At the ML-HSE level, Cu3ZnO4 [No. 115] shows an electronic permittivity of 4.91. According to ML-r²SCAN, SrInTaO5 [No. 45] (remark: without LO-TO splitting) has a top optical phonon of 855 cm-1.